an ML model of a learned potential predicts that a-GeSiTe (atomic ratio Ge:Si:Te = 5:18:77) has a specific mass of 4.84 g/cm^3.

ML-r2SCAN+rVV10 with HSE06 band edges gives the HgCdTe2(100) [zincblende (110)]/tetragonal BaTiO3(100) heterointerface, coincidence cell 4 a valence band offset ΔE_v (positive if lower in BaTiO3) of 2.66 eV.

ML-r²SCAN gives YbGa (Pm-3m) an ω_p of 4.80 eV.

ML-r2SCAN+rVV10 on a learned potential's paths gives Ca vacancy (V_{Ca}) diffusion in Ca5Sb3F (I4/mcm) (ion charge: 2, path: the easiest) a migration energy of 0.78 eV.

ML-r2SCAN+rVV10 predicts that ordered CsI0.625Br0.375 (R-3m) (remark: without LO-TO splitting) has a highest-frequency Γ mode without LO–TO splitting of 117 cm^-1.

ML-r2SCAN+rVV10 with HSE06 band edges gives Pm-3m MgAu(110) on Fm-3m Li3Sb(110), fit 2 (remark: this method failed a lab check) an electron injection barrier of 0.53 eV.

ML-r²SCAN gives the (40-1) surface of Rb4HgF7 (C2/m) (from the bulk band edges) an ionisation energy of 5.73 eV.

ML-r2SCAN+rVV10 with HSE06 band edges predicts that the ZnTe(110)/DyCl3(010) heterointerface (remark: 4f levels left out) has a valence band offset ΔE_v (positive if lower in DyCl3) of 3.07 eV.